## CuRuF6 (P-31c)
ML-DFT (r2SCAN) results
estimated gap slope with log volume: 0.32 eV